Calculated results with some random noise added

Task: estimate the approximate HSE06 result for a complex of Si on the Zr sublattice and a single H interstitial at nearest-neighbour separation in monoclinic ZrO2.
Answer: transition level above valence band (+1/-1) 4.05 eV

Task: estimate the approximate HSE06 result for C occupying one Al site next to the C-on-Al substitution in α-Al2O3 (R-3c) (remark: the host may rearrange around C_Al–C_Al(0); C_Al–C_Al(0) may not be converged).
Answer: thermodynamic charge transition level (0/-2) from the valence band 5.43 eV

Q: What does approximate HSE06 give for S on C's site next to Si on C's site in 4H-SiC?
A: The +2/+1 level relative to the VBM is 2.72 eV.

Task: estimate the approximate HSE06 result for Hf on Y's site next to N on O's site in cubic Y2O3 (Ia-3).
Answer: ε(+1/0) − E_V 2.35 eV

Q: What does approximate HSE06 give for Y in place of one Hf atom beside Si on the Hf site in monoclinic HfO2 (remark: the host may rearrange around Si_Hf–Y_Hf(+1))?
A: The ε(+1/0) referenced to the valence band edge is 0.1 eV.

Q: What does approximate HSE06 give for the F_O-N_O complex in hexagonal La2O3 (remark: F_O–N_O(+3) has rearranged away from the named sites; the host may rearrange around F_O–N_O(+3); F_O–N_O(+2) has rearranged away from the named sites; the host may rearrange around F_O–N_O(+2))?
A: The +3/+2 thermodynamic level (from VBM) is 1.69 eV.